Formula & Space group & Case & Functional & Total energy change on exchanging the positions of two nearby atoms [eV] \\
\hline
tantalum selenide Ta$_{2}$Se & No. 129 & Se–Ta exchange defect, charge: 0 & ML-r2SCAN+rVV10 & 3.35 \\
ordered Sn$_{0.25}$Ge$_{0.75}$S & No. 160 & Ge–Sn exchange defect, charge: 0 & ML-r2SCAN+rVV10 & -0.05 \\